Surrogate-model predictions

When ScB$_{12}$(100) (Fm$\bar{3}$m) on SrWO$_{4}$(112) (I4$_{1}$/a) is calculated with estimated r2SCAN+rVV10 (remark: this method failed a lab check: work of separation), the work of separation is 1.06 J/m². We ran estimated r2SCAN+rVV10 on BaNbO$_{3}$(100) (Pm$\bar{3}$m) on Pt$_{3}$Ge(101) (I4/mcm) and found that its work of separation is 2.59 J/m². When TiAlN$_{2}$(001) (P4/mmm) [rock salt (100)] on Ta$_{2}$B(001) (I4/mcm) is calculated with estimated r2SCAN+rVV10, the work of separation is 4.15 J/m². We ran estimated r2SCAN+rVV10 on Pnma InSbS3(001) on Fm-3m YN(100) and found that its work of separation is 0.72 J/m². We ran estimated r2SCAN+rVV10 on Bi(0001) (R$\bar{3}$m) on LaMg(110) (Pm$\bar{3}$m) and found that its work of separation is 1.22 J/m². When V$_{6}$C$_{5}$(0001) (P3$_{1}$12) on Ti$_{3}$InN(111) (Pm$\bar{3}$m) is calculated with estimated r2SCAN+rVV10, the work of separation is 5.45 J/m². When Fd-3m ScNi2(100) on Fm-3m Ni(100) is calculated with estimated r2SCAN+rVV10, the work of separation is 4.66 J/m². When Pd$_{2}$B(101) (Pnnm) on NiS(11$\bar{2}$0) (R3m) is calculated with estimated r2SCAN+rVV10, the work of separation is 1.62 J/m². When P6/mmm ThIr5(11-21) on P-6m2 ZrTe(10-11) is calculated with estimated r2SCAN+rVV10, the work of separation is 3.59 J/m². When a Ni(001) coating on WO$_{3}$(010) (monoclinic tungsten trioxide type) is calculated with estimated r2SCAN+rVV10 (remark: this method failed a lab check: a work of adhesion's change between two substrates), the work of separation is 1.11 J/m². We ran estimated r2SCAN+rVV10 on Au(111) (Fm$\bar{3}$m) on ZrO$_{2}$(110) (Pca2$_{1}$) (remark: this method failed a lab check: work of separation) and found that its work of separation is 1.03 J/m². We ran estimated r2SCAN+rVV10 on R-3m RbLaSe2(0001) on R-3m Bi4Te3(10-14) and found that its work of separation is 0.28 J/m². When Ni$_{2}$Si(100) (Pnma) on TaSb$_{2}$(10$\bar{1}$) (C2/m) is calculated with estimated r2SCAN+rVV10, the work of separation is 2.22 J/m². We ran estimated r2SCAN+rVV10 on YPtSb(110) (F$\bar{4}$3m) on Se(10$\bar{1}$0) (P3$_{1}$21) and found that its work of separation is 1.24 J/m². When W(100) (Im$\bar{3}$m) on LuMg(111) (Pm$\bar{3}$m) is calculated with estimated r2SCAN+rVV10, the work of separation is 3.92 J/m². We ran estimated r2SCAN+rVV10 on P42/mnm RuO2(110) on Pm-3m ZrRh3(100) and found that its work of separation is 3.53 J/m². When Pm-3m TmIn3(110) on Pm-3m ZrRu(100) is calculated with estimated r2SCAN+rVV10, the work of separation is 3.57 J/m². When Pt$_{3}$Ge(112) (I4/mcm) on Zr$_{5}$Te$_{4}$(100) (I4/m) is calculated with estimated r2SCAN+rVV10, the work of separation is 2.03 J/m². We ran estimated r2SCAN+rVV10 on Co$_{2}$Si(100) (Pnma) on Ba$_{2}$ZnBi$_{2}$(010) (Ibam) (remark: this method failed a lab check: work of separation) and found that its work of separation is 1.72 J/m². We ran estimated r2SCAN+rVV10 on Mg(0001) (P6$_{3}$/mmc) on SrMg$_{2}$As$_{2}$(0001) (P$\bar{3}$m1) (remark: this method failed a lab check: work of separation) and found that its work of separation is 0.65 J/m². We ran estimated r2SCAN+rVV10 on YGa$_{2}$(11$\bar{2}$0) (P6/mmm) on YH$_{2}$(111) (Fm$\bar{3}$m) and found that its work of separation is 1.7 J/m². When CrO$_{2}$(100) (P4$_{2}$/mnm) on ZnGa$_{2}$O$_{4}$(100) (Fd$\bar{3}$m) is calculated with estimated r2SCAN+rVV10 (remark: this method failed a lab check: work of separation), the work of separation is 1.58 J/m². We ran estimated r2SCAN+rVV10 on Ru(10$\bar{1}$1) (P6$_{3}$/mmc) on ZrAl$_{3}$(101) (I4/mmm) and found that its work of separation is 4.44 J/m². When Fd-3m YIr2(111) on Fm-3m YB12(111) is calculated with estimated r2SCAN+rVV10, the work of separation is 5.59 J/m². We ran estimated r2SCAN+rVV10 on P6/mmm ThNi2(10-11) on Pm-3m ScAl3(111) and found that its work of separation is 2.78 J/m². We ran estimated r2SCAN+rVV10 on V$_{3}$Sb(110) (Pm$\bar{3}$n) on ZrTe$_{3}$(10$\bar{1}$) (P2$_{1}$/m) and found that its work of separation is 3.55 J/m². We ran estimated r2SCAN+rVV10 on Na(110) (Im$\bar{3}$m) on ZnS(10$\bar{1}$0) (P6$_{3}$mc) [4H polytype] (remark: this method failed a lab check: work of separation) and found that its work of separation is 0.81 J/m². When PtGe(101) (Pnma) on VRh$_{3}$(110) (Pm$\bar{3}$m) is calculated with estimated r2SCAN+rVV10, the work of separation is 3.86 J/m². When InGaSb$_{2}$(100) (P$\bar{4}$m2) [zincblende (110)] on LaRhO$_{3}$(001) (Pnma) is calculated with estimated r2SCAN+rVV10, the work of separation is 1.38 J/m². When Na(110) (Im$\bar{3}$m) on ErAs(100) (Fm$\bar{3}$m) is calculated with estimated r2SCAN+rVV10, the work of separation is 0.72 J/m². When GaAs(111)B (F$\bar{4}$3m) on ZnS(0001)A (P6$_{3}$mc) is calculated with estimated r2SCAN+rVV10, the work of separation is 2.07 J/m². We ran estimated r2SCAN+rVV10 on CoSi$_{2}$(111) (Fm$\bar{3}$m) on Ba$_{2}$TiSi$_{2}$O$_{8}$(100) (P4bm) (remark: this method failed a lab check: work of separation) and found that its work of separation is 1.03 J/m².